Estimates from a network trained on simulations for real and hypothetical materials:

[ML-r²SCAN] La3W on an a-Al2O3 substrate, with 2 O/nm² at the interface (remark: a learned potential made the glass; this method failed a lab check): effective work function = 3.23 eV
[ML-r²SCAN] crystalline LaN on an a-Al2O3 substrate, with 4.5 O/nm² at the interface (remark: a learned potential made the glass; this method failed a lab check): effective work function = 3.96 eV
[ML-r²SCAN] ZnZr on an a-SiO2 substrate (remark: a learned potential made the glass; this method failed a lab check): effective work function = 3.88 eV
[ML-r²SCAN] crystalline TcW on amorphous HfO2 with 2 O/nm² between them (remark: a learned potential made the glass; this method failed a lab check): effective work function = 4.32 eV
[ML-r²SCAN] crystalline NbAlN2 on an a-HfO2 substrate, with 2 O/nm² at the interface (remark: a learned potential made the glass; this method failed a lab check): effective work function = 3.79 eV
[ML-r²SCAN] crystalline HfMoC2 on an a-HfSiO4 substrate (remark: a learned potential made the glass; this method failed a lab check): effective work function = 4.36 eV
[ML-r²SCAN] RhNb on an a-ZrO2 substrate (remark: a learned potential made the glass; this method failed a lab check): effective work function = 4.08 eV
[ML-r²SCAN] largely disordered Cd on amorphous ZrO2 with 2 O/nm² between them (remark: a learned potential made the glass; this method failed a lab check): effective work function = 4.54 eV
[ML-r²SCAN] V3Pt on amorphous ZrO2 (remark: a learned potential made the glass; this method failed a lab check): effective work function = 4.11 eV
[ML-r²SCAN] BiNi on an a-HfO2 substrate, with 7 O/nm² at the interface (remark: a learned potential made the glass; this method failed a lab check): effective work function = 5.12 eV
[ML-r²SCAN] Sb3V on an a-HfO2 substrate, with 7 O/nm² at the interface (remark: a learned potential made the glass; this method failed a lab check): effective work function = 4.82 eV
[ML-r²SCAN] CoRe on an a-ZrO2 substrate (remark: a learned potential made the glass; this method failed a lab check): effective work function = 4.38 eV
[ML-r²SCAN] LaLu on amorphous HfO2 (remark: a learned potential made the glass; this method failed a lab check): effective work function = 3.31 eV
[ML-r²SCAN] crystalline NbNi on an a-Al2O3 substrate (remark: a learned potential made the glass; this method failed a lab check): effective work function = 4.13 eV
[ML-r²SCAN] Mg on an a-SiO2 substrate (remark: a learned potential made the glass; this method failed a lab check): effective work function = 3.37 eV
[ML-r²SCAN] Fe3Ta on an a-Al2O3 substrate (remark: a learned potential made the glass; this method failed a lab check): effective work function = 4.11 eV
[ML-r²SCAN] crystalline MoIr on amorphous ZrO2 (remark: a learned potential made the glass; this method failed a lab check): effective work function = 4.36 eV
[ML-r²SCAN] crystalline Zr3Ni on an a-HfO2 substrate (remark: a learned potential made the glass; this method failed a lab check): effective work function = 3.55 eV
[ML-r²SCAN] crystalline Ti3SiN4 on an a-HfO2 substrate (remark: a learned potential made the glass; this method failed a lab check): effective work function = 3.67 eV
[ML-r²SCAN] V3W on amorphous Al2O3 (remark: a learned potential made the glass; this method failed a lab check): effective work function = 3.87 eV
[ML-r²SCAN] Mo3Co on an a-HfO2 substrate, with 2 O/nm² at the interface (remark: a learned potential made the glass; this method failed a lab check): effective work function = 4.15 eV
[ML-r²SCAN] Pb3W on amorphous HfO2 (remark: a learned potential made the glass; this method failed a lab check): effective work function = 4.13 eV
[ML-r²SCAN] PbPd on an a-HfO2 substrate (remark: a learned potential made the glass; this method failed a lab check): effective work function = 4.25 eV
[ML-r²SCAN] Ti3Sb on amorphous SiO2 (remark: a learned potential made the glass; this method failed a lab check): effective work function = 4.01 eV
[ML-r²SCAN] crystalline MoPd on an a-Al2O3 substrate (remark: a learned potential made the glass; this method failed a lab check): effective work function = 4.63 eV
[ML-r²SCAN] MnMo on amorphous HfO2 (remark: a learned potential made the glass; this method failed a lab check): effective work function = 3.92 eV
[ML-r²SCAN] crystalline ScN on an a-HfO2 substrate, with 2 O/nm² at the interface (remark: a learned potential made the glass; this method failed a lab check): effective work function = 4.55 eV
[ML-r²SCAN] crystalline CuZn on an a-ZrO2 substrate, with 4.5 O/nm² at the interface (remark: a learned potential made the glass; this method failed a lab check): effective work function = 4.69 eV
[ML-r²SCAN] Zr3In on an a-HfO2 substrate, with 4.5 O/nm² at the interface (remark: a learned potential made the glass; this method failed a lab check): effective work function = 3.61 eV
[ML-r²SCAN] Re3Lu on an a-HfO2 substrate, with 7 O/nm² at the interface (remark: a learned potential made the glass; this method failed a lab check): effective work function = 3.82 eV
[ML-r²SCAN] crystalline HfW on an a-Al2O3 substrate (remark: a learned potential made the glass; this method failed a lab check): effective work function = 3.83 eV
[ML-r²SCAN] Hf3Mo on an a-Al2O3 substrate, with 2 O/nm² at the interface (remark: a learned potential made the glass; this method failed a lab check): effective work function = 3.68 eV